Estimates, from a fitted model

Table 1. Selected properties of Ti2CuTe4S. ML-estimated work function: 5.30 eV